Estimates from a network trained on simulations for real and hypothetical materials (not simulated directly):

When a Ca8Au2Sn(131) slab (#12) is calculated with ML-r2SCAN meta-GGA, the workfunction is 2.87 eV.
When a PrHf3S6(131) slab (#63) is calculated with ML-r²SCAN+rVV10, the workfunction is 3.79 eV.